Machine-learning estimates, not calculations

Q: What does ML-predicted HSE06 give for a single Cu atom replacing Hf immediately neighbouring the Hf vacancy in monoclinic HfO2 (remark: shallow levels aren't counted)?
A: The ε(-4/-5) referenced to the valence band edge is 2.48 eV.

Task: estimate the ML-HSE06 result for Al on C's site next to interstitial Co in 4H-SiC (space group P63mc) (remark: shallow levels aren't counted).
Answer: ε(+3/+2) − E_V 0.16 eV